Surrogate-model predictions

| formula | system | method | remark | result |
|---|---|---|---|---|
| α-quartz SiO2 | single Mg atom replacing Si with a single O interstitial as its nearest neighbour | surrogate HSE06 | shallow levels aren't counted | transition level above valence band (-1/-2) 4.4 eV |
| 4H-SiC | Cl_Si-F_C pair | ML-predicted HSE06 | shallow levels aren't counted | energy of the +2/+1 transition above the valence band top 1.33 eV |
| corundum (Al2O3) | sodium interstitial beside tin in place of one aluminum atom | estimated HSE06 | shallow levels aren't counted | transition level above valence band (0/-2) 7.54 eV |
| α-quartz GeO2 | chromium atom at an interstitial site beside a sulfur atom occupying an oxygen site | ML-estimated HSE06 | shallow levels aren't counted | E(+2/+1) − E_VBM 3 eV |